A fitted model's guesses for known or invented materials (not calculations).

With ML-r2SCAN, we obtain for TmRh3As in Pm-3m, no. 221 an elastic stiffness C12 of 145 GPa.